A machine-learned model estimated all of the following values to approximate the stated functional; they are not calculations or measurements. Some random noise has been added.

The table lists the ML-HSE06 total complex binding energy (summed formation energies of the neutral constituents minus that of the neutral cluster) for a vacancy decorated with three B and one Mg on adjacent substitutional sites in silicon as 3.1 eV.
Evaluating the defect-pair binding energy (all species neutral, positive for attraction) for a substitutional Li atom and one Co atom in an interstitial position in adjacent positions in the Si (Fd-3m) lattice with ML-HSE06 gives 2.5 eV.
For a vacant site bordered by one Mg and one Bi in substitutional positions in silicon, the ML-HSE06 overall cluster binding energy (all species neutral, positive when more stable than the fully separated parts) is 4.2 eV.
Method: ML-HSE06; property: pair binding energy (neutral charge states, negative if unbound); structure: a pair of adjacent defects in SiGe (F-43m) comprising a single Co atom replacing Ge and the Ru_i defect; value: 1.9 eV.
The ML-HSE06 association energy (energy released on pairing, with all species neutral) for the In-on-Ge substitution directly beside Zr at an interstitial site in SiGe, ordered as zinc blende (the real alloy is random) is 1.3 eV.
Our ML-HSE06 estimate of the binding energy for Y substituting for Si directly beside a single vanadium interstitial in SiGe (F-43m) (remark: all defects neutral) is 1.8 eV.
The predicted overall cluster binding energy (all species neutral, positive when more stable than the fully separated parts) for a vacancy with three N and one Be on neighbouring lattice sites in Si (Fd-3m), using ML-HSE06, is about 9.0 eV.
Within ML-HSE06, the incremental interstitial binding energy for a dopant-vacancy complex of composition Sn4V in Si with one B atom in an interstitial position attached (remark: all defects neutral) comes to 4.5 eV.
For the neutral-pair binding energy (positive when the pair is more stable than its separate neutral parts) for Ga on a host lattice site next to one B atom in an interstitial position in Ge, the ML-HSE06 value is 1.3 eV.
For a system consisting of a single N atom replacing Si adjacent to an extra O atom between lattice sites in Si (Fd-3m), the ML-HSE06 binding energy (neutral pair relative to its separate neutral parts, positive if bound) is 1.0 eV.
As for Pd at an interstitial site attached to a vacant site bordered by three Mg in substitutional positions in Si, the interstitial trapping energy (energy before capture minus energy after, neutral charge states throughout) with ML-HSE06 comes out at about 2.9 eV.
Method: ML-HSE06; property: defect-pair binding energy; structure: an extra Pd atom between lattice sites immediately neighbouring Ag at an interstitial site in silicon (remark: all defects neutral); value: 0.4 eV.
Result for a single Ru interstitial paired with S on the Ge sublattice at nearest-neighbour distance in germanium, ML-HSE06 level, defect-pair binding energy (all species neutral, positive for attraction): 1.8 eV.
Question: For a vacancy decorated with four C on adjacent substitutional sites in silicon after capturing the Mo_i defect (remark: all defects neutral), what is the interstitial trapping energy in ML-HSE06? Answer: about 2.38 eV.
